Surrogate-model predictions

Calculations on P3121 AlPO4(0001) on P63/mmc Na3P(10-10) with ML-estimated r²SCAN+rVV10 yield a work of separation of 1.99 J/m².
Calculations on Fm-3m K2PdCl6(111) on I-42d MgGeP2(100) with ML-estimated r²SCAN+rVV10 yield a work of separation of 0.77 J/m².
With ML-estimated r²SCAN+rVV10, we obtain for I4/mcm Mo₂B(211) on a Fm-3m BaO(100) substrate (remark: this method failed a lab check: work of separation) a work of separation of 1.6 J/m².
Calculations on Ibam Ba₂ZnAs₂(010) on a P2₁3 OsSi(100) substrate with ML-estimated r²SCAN+rVV10 yield a work of separation of 2.27 J/m².
With ML-estimated r²SCAN+rVV10, we obtain for Li(110) bonded to MgF₂(100) (remark: this method failed a lab check: a work of adhesion's change between two substrates) a work of separation of 0.6 J/m².
With ML-estimated r²SCAN+rVV10, we obtain for F-43m AlAs(111)A on a P-3m1 SrMg₂As₂(0001) substrate a work of separation of 0.99 J/m².
With ML-estimated r²SCAN+rVV10, we obtain for P6/mmm ZrB₂(11-20) on a Pmmn Ag₃Sn(100) substrate a work of separation of 2.26 J/m².
With ML-estimated r²SCAN+rVV10, we obtain for RuAl(110) bonded to ε-TaN-type TaN(11−20) (remark: this method has passed no lab check, and failed one on pairs that react) a work of separation of 3.15 J/m².
Calculations on R-3m Bi(01-12) on P212121 BeO2H2(001) with ML-estimated r²SCAN+rVV10 (remark: this method failed a lab check: work of separation) yield a work of separation of 0.26 J/m².
With ML-estimated r²SCAN+rVV10, we obtain for Fm-3m BaF₂(110) on a Fm-3m CaSe(100) substrate a work of separation of 0.66 J/m².
With ML-estimated r²SCAN+rVV10, we obtain for Ag(001) bonded to Ta-terminated Ta₂N(0001) (remark: this method has passed no lab check, and failed one on pairs that react) a work of separation of 3.32 J/m².
With ML-estimated r²SCAN+rVV10, we obtain for Fm-3m KF(100) on a C2/c BiVO₄(010) substrate a work of separation of 0.58 J/m².